Machine-learning estimates for materials that may not exist (not simulated directly):

We ran ML-r2SCAN with hybrid band edges on the interface between amorphous Sc0.9Sr0.1O1.45 and GaN (remark: a learned potential made the glass; this method failed a lab check) and found that its conduction band offset (Sc0.9Sr0.1O1.45 minus GaN) is 1.80 eV.
We ran ML-r2SCAN with hybrid band edges on the interface between amorphous Tm0.8Tb0.2O1.5 and GaAs (remark: a learned potential made the glass; this method failed a lab check; 4f levels left out) and found that its conduction band offset (Tm0.8Tb0.2O1.5 minus GaAs) is 1.83 eV.
When the interface between amorphous Y0.9Ca0.1O1.45 and 4H-SiC is calculated with ML-r2SCAN with hybrid band edges (remark: a learned potential made the glass; this method failed a lab check), the conduction band offset (Y0.9Ca0.1O1.45 minus 4H-SiC) is -0.21 eV.
When the interface between amorphous Y0.8Si0.2O1.16N0.29 and Ge is calculated with ML-r2SCAN with hybrid band edges (remark: a learned potential made the glass; this method failed a lab check), the conduction band offset (Y0.8Si0.2O1.16N0.29 minus Ge) is 2.38 eV.
We ran ML-r2SCAN with hybrid band edges on amorphous Ti0.6Zn0.4O1.6 on monolayer MoS2 (remark: a learned potential made the glass; this method failed a lab check) and found that its conduction band offset (Ti0.6Zn0.4O1.6 minus MoS2) is 1.19 eV.
We ran ML-r2SCAN with hybrid band edges on amorphous SiZrO4 on SiGe (remark: a learned potential made the glass; this method failed a lab check) and found that its conduction band offset (SiZrO4 minus SiGe) is 2.28 eV.
When the interface between amorphous La0.7Si0.3O1.65 and 1L-MoS2 is calculated with ML-r2SCAN with hybrid band edges (remark: a learned potential made the glass; this method failed a lab check), the conduction band offset (La0.7Si0.3O1.65 minus MoS2) is 3.72 eV.
We ran ML-r2SCAN with hybrid band edges on the interface between amorphous Zn0.6Mg0.4O0.73N0.18 and GaN (remark: a learned potential made the glass; this method failed a lab check) and found that its conduction band offset (Zn0.6Mg0.4O0.73N0.18 minus GaN) is -0.43 eV.
We ran ML-r2SCAN with hybrid band edges on the interface between amorphous Ga0.7Al0.3O1.09N0.27 and InP (remark: a learned potential made the glass; this method failed a lab check) and found that its conduction band offset (Ga0.7Al0.3O1.09N0.27 minus InP) is 0.95 eV.
We ran ML-r2SCAN with hybrid band edges on the interface between amorphous Sc0.8Ti0.2O1.6 and InGaAs2 (remark: a learned potential made the glass; this method failed a lab check) and found that its conduction band offset (Sc0.8Ti0.2O1.6 minus InGaAs2) is 2.39 eV.
We ran ML-r2SCAN with hybrid band edges on the interface between amorphous La0.7Al0.3O1.5 and GaAs (remark: a learned potential made the glass; this method failed a lab check) and found that its conduction band offset (La0.7Al0.3O1.5 minus GaAs) is 2.16 eV.
When the interface between amorphous Si0.6Al0.4O1.8 and Si is calculated with ML-r2SCAN with hybrid band edges (remark: a learned potential made the glass; this method failed a lab check), the conduction band offset (Si0.6Al0.4O1.8 minus Si) is 2.46 eV.
When amorphous Si0.8Ta0.2O2.1 on InGaSb2 is calculated with ML-r2SCAN with hybrid band edges (remark: a learned potential made the glass; this method failed a lab check), the conduction band offset (Si0.8Ta0.2O2.1 minus InGaSb2) is 3.41 eV.
We ran ML-r2SCAN with hybrid band edges on the interface between amorphous P0.6Ga0.4O2.1 and GaN (remark: a learned potential made the glass; this method failed a lab check) and found that its conduction band offset (P0.6Ga0.4O2.1 minus GaN) is 3.23 eV.
When the interface between amorphous Hf0.7B0.3O1.85 and GaN is calculated with ML-r2SCAN with hybrid band edges (remark: a learned potential made the glass; this method failed a lab check), the conduction band offset (Hf0.7B0.3O1.85 minus GaN) is 2.38 eV.
We ran ML-r2SCAN with hybrid band edges on the interface between amorphous Zr0.9La0.1O1.19N0.51 and 4H-SiC (remark: a learned potential made the glass; this method failed a lab check) and found that its conduction band offset (Zr0.9La0.1O1.19N0.51 minus 4H-SiC) is -0.31 eV.
We ran ML-r2SCAN with hybrid band edges on the interface between amorphous SiZnO3 and Si (remark: a learned potential made the glass; this method failed a lab check) and found that its conduction band offset (SiZnO3 minus Si) is 0.89 eV.
We ran ML-r2SCAN with hybrid band edges on the interface between amorphous B0.5Si0.5O0.39N0.91 and Si (remark: a learned potential made the glass; this method failed a lab check) and found that its conduction band offset (B0.5Si0.5O0.39N0.91 minus Si) is 2.55 eV.
We ran ML-r2SCAN with hybrid band edges on the interface between amorphous Zr0.9Mg0.1O1.9 and 4H-SiC (remark: a learned potential made the glass; this method failed a lab check) and found that its conduction band offset (Zr0.9Mg0.1O1.9 minus 4H-SiC) is 0.36 eV.
When amorphous Be0.7Dy0.3O1.15 on GaP is calculated with ML-r2SCAN with hybrid band edges (remark: a learned potential made the glass; this method failed a lab check; 4f levels left out), the conduction band offset (Be0.7Dy0.3O1.15 minus GaP) is 2.07 eV.
When the interface between amorphous Y0.6Zn0.4O0.79N0.34 and 4H-SiC is calculated with ML-r2SCAN with hybrid band edges (remark: a learned potential made the glass; this method failed a lab check), the conduction band offset (Y0.6Zn0.4O0.79N0.34 minus 4H-SiC) is -0.81 eV.
When amorphous Al0.9Ba0.1O1.45 on monolayer WSe2 is calculated with ML-r2SCAN with hybrid band edges (remark: a learned potential made the glass; this method failed a lab check), the conduction band offset (Al0.9Ba0.1O1.45 minus WSe2) is 1.81 eV.
We ran ML-r2SCAN with hybrid band edges on the interface between amorphous SrO0.73N0.18 and Si (remark: a learned potential made the glass; this method failed a lab check) and found that its conduction band offset (Sr1O0.73N0.18 minus Si) is 0.24 eV.
When the interface between amorphous BTaO4 and 1L-WSe2 is calculated with ML-r2SCAN with hybrid band edges (remark: a learned potential made the glass; this method failed a lab check), the conduction band offset (BTaO4 minus WSe2) is 0.49 eV.
When the interface between amorphous Al0.7Si0.3O0.66N0.66 and Ge is calculated with ML-r2SCAN with hybrid band edges (remark: a learned potential made the glass; this method failed a lab check), the conduction band offset (Al0.7Si0.3O0.66N0.66 minus Ge) is 2.53 eV.
When the interface between amorphous TiO1.22N0.52 and 1L-WSe2 is calculated with ML-r2SCAN with hybrid band edges (remark: a learned potential made the glass; this method failed a lab check), the conduction band offset (Ti1O1.22N0.52 minus WSe2) is -0.33 eV.
When the interface between amorphous Zr0.7Nb0.3O2.15 and Si is calculated with ML-r2SCAN with hybrid band edges (remark: a learned potential made the glass; this method failed a lab check), the conduction band offset (Zr0.7Nb0.3O2.15 minus Si) is 0.57 eV.
When the interface between amorphous TixHo1−xO2 (x = 0.7) and 1L-MoSe2 is calculated with ML-r2SCAN with hybrid band edges (remark: a learned potential made the glass; this method failed a lab check; 4f levels left out), the conduction band offset (Ti0.7Ho0.3O2 minus MoSe2) is 0.69 eV.
When the interface between amorphous Ba0.7Si0.3O0.95N0.24 and GaN is calculated with ML-r2SCAN with hybrid band edges (remark: a learned potential made the glass; this method failed a lab check), the conduction band offset (Ba0.7Si0.3O0.95N0.24 minus GaN) is 0.99 eV.
We ran ML-r2SCAN with hybrid band edges on the interface between amorphous Nb0.6Ge0.4O2.3 and GaN (remark: a learned potential made the glass; this method failed a lab check) and found that its conduction band offset (Nb0.6Ge0.4O2.3 minus GaN) is 1.10 eV.
We ran ML-r2SCAN with hybrid band edges on the interface between amorphous B0.7Al0.3O1.5 and Si3Ge (remark: a learned potential made the glass; this method failed a lab check) and found that its conduction band offset (B0.7Al0.3O1.5 minus Si3Ge) is 3.33 eV.
When amorphous Ga0.9La0.1O1.29N0.14 on SiGe is calculated with ML-r2SCAN with hybrid band edges (remark: a learned potential made the glass; this method failed a lab check), the conduction band offset (Ga0.9La0.1O1.29N0.14 minus SiGe) is 0.08 eV.